Q: What does ML-r2SCAN with HSE06 band edges give for the point defect Co_Ba in BaSrAg₂Te₂F₂ (P4mm) (remark: further charges may be stable)?
A: The transition level above valence band (0/-1) is 1.25 eV.

Task: estimate the ML-HSE06 result for the point defect N_S in orthorhombic Cu₂ZnSiS₄ (remark: further charges may be stable).
Answer: transition level above valence band (0/-1) 0.61 eV

Q: What does ML-r2SCAN+rVV10 with HSE06 band edges give for the point defect Va_Au in KAuH (C2/m) (remark: further charges may be stable)?
A: The transition level above valence band (0/-1) is 1.44 eV.

Task: estimate the ML-DD-RSH-CAM result for the point defect Li_Zn in defect chalcopyrite ZnAl₂Te₄ (remark: further charges may be stable).
Answer: transition level above valence band (0/-1) 0.16 eV